| Crystal | Space group | System | Theory | ΔE_H (RPBE) [eV] |
|---|---|---|---|---|
| V<sub>6</sub>WAl intermetallic | #166 | (0001)-oriented surface | ML-RPBE | -0.79 |